Machine-learning estimates, not calculations

1. rhombohedral YOF, mobile interstitial Hf with charge 0: ML-estimated r2SCAN migration energy 1.68 eV
2. GaP in F-43m, Si_P with a neighbouring V_P with charge -1, zinc-blende: surrogate r2SCAN migration barrier 2.65 eV
3. ZnO in P63mc, In_int with charge +3, wurtzite: ML-estimated HSE06 hopping barrier for long-range diffusion 1.18 eV
4. HfO2, N_O bound to a nearest-neighbour O vacancy with charge 0, polar orthorhombic: ML-r2SCAN migration enthalpy 2.06 eV
5. Cu2O in Pn-3m, migration of interstitial Hf, cuprite, charge 0: surrogate r2SCAN activation energy for migration 0.94 eV
6. zinc-blende AlAs, Si_As + V_As complex carrying total charge 0: estimated r2SCAN hopping barrier for long-range diffusion 3.05 eV
7. CdTe in F-43m, interstitial S atoms [-2], zinc-blende: ML-estimated r2SCAN energy barrier for diffusion (excluding formation) 1.07 eV
8. Rh, vacancy-assisted Ag on Rh sites (with V_Rh), fcc: ML-predicted r2SCAN energy barrier for diffusion (excluding formation) 1.84 eV